README: all listed values are machine-learned estimates of what the stated method would give and should not be cited as calculations or measurements. Some random noise has been added.

Using surrogate HSE06, we find that the binding energy (positive if they attract) (between neutral defects) for Br on C's site next to Fe on Si's site in 3C-SiC (F-43m) is about 3.5 eV.
Q: What is the surrogate HSE06 E_bind (positive if bound) for neutral pair from neutral constituents for interstitial Co next to interstitial Cu in zinc-blende SiGe (F-43m, an ordered alloy)? A: about 0.7 eV.
Surrogate HSE06 puts the binding energy (positive if they attract) (between neutral defects) for the vanadium interstitial next to Te incorporated on the O sublattice in quartz (SiO2) (P3_221) at -0.22 eV.
Evaluating the relaxed separation energy per unit area for an overlayer of Ni(111) on LiTaO₃(11-20) (lithium niobate structure) with 4.9e14 atoms/cm² of titanium at the buried interface (remark: this method failed a lab check: a work of adhesion's change between two substrates) with surrogate r²SCAN+rVV10 gives 1.91 J/m2.
Our surrogate r2SCAN estimate of the film-substrate work of separation (including relaxation, with the impurity remaining on the surface where it is more stable) for PdCoO₂(01-12) (delafossite structure) covered first with 8.1 atoms of magnesium per square nanometre and then with Ag(001) (remark: not checked against measurements) is 1.9 J/m2.
What does surrogate r2SCAN give for the interface segregation energy of one indium atom in place of a host Si atom at the SiGe(100) face beneath a layer of C₄₉-TiSi₂ (remark: an idealized interface)? -0.5 eV.
[surrogate r²SCAN+rVV10] The relaxed work of separation (impurity left on the energetically preferred surface) for Au(111) bonded to Si-terminated La₂SiO₅(010) (X1 oxyorthosilicate structure) with 8.9e14 sulfur atoms per square centimetre in between (remark: this method failed a lab check: a work of adhesion's change between two substrates) is 0.5 J/m2.
The best-site segregation energy (interface minus semiconductor interior) obtained with surrogate r2SCAN for an interface between Hf (hcp) and Si(110) containing zirconium at an interstitial site (remark: an idealized interface) is -2.2 eV.
For Ce-site Mo next to Ce-site Y (MoCe–YCe) in ceria (CeO2), surrogate HSE06 gives the binding energy (positive if they attract) (between neutral defects) as 0.82 eV.
Result for gold at an interstitial site at the interface of Ti₅Sn₃ (relaxed from COD 1541129) on Si(111) (remark: an idealized interface), surrogate r2SCAN level, energy of segregation (dopant at the optimal interface site minus dopant in the semiconductor): -3.09 eV.
For reference, the surrogate HSE06 binding energy (positive if they attract) (between neutral defects) for Y on Ge's site next to interstitial N in diamond-cubic Ge (Fd-3m) is about 2.26 eV.
We report the surrogate HSE06 E_bind for neutral pair from neutral constituents (energy cost of separating the pair) for a pair made of a substitutional Re impurity at the Ga site and a substitutional Re impurity at the Ga site in CuAu-I ordered In0.5Ga0.5As (P-4m2, #115, ordered alloy phase) as about -0.1 eV.
Using surrogate HSE06, we find that the attachment energy (one extra neutral interstitial joining a neutral cluster, positive if bound) for an interstitial iron atom added to the dopant-decorated vacancy TeV in Ge is 3.2 eV.
The predicted work of separation for the Mo(110)/Ga₂O₃(100) (β-gallia structure) junction incorporating an amount of boron equivalent to 0.40 ML (remark: this method failed a lab check: a work of adhesion's change between two substrates), using surrogate r²SCAN+rVV10, is about 1.4 J/m2.
Applied to the S_i defect at the boundary between Si(110) and a film of TaC (rock salt) (remark: an idealized interface), surrogate r2SCAN gives the solute segregation energy (energy with the dopant at its preferred interface site less that with it in the semiconductor) as about -2.3 eV.
What does surrogate HSE06 give for the stepwise interstitial binding energy of a dopant-vacancy complex of composition In4V in diamond cubic Si (Fd-3m) after capturing a single tantalum interstitial (remark: all defects neutral)? 1.0 eV.
For a system consisting of an interstitial tungsten atom at the interface that SiGe(110) forms with Mo₃Si (remark: an idealized interface), the surrogate r2SCAN bulk-to-interface segregation energy is -2.39 eV.
